# Neural-network predictions for real and hypothetical materials (not calculations)

With ML-r2SCAN+U, we obtain for SrCo3(CO3)4 [R3] a predicted bandgap of 3.54 eV.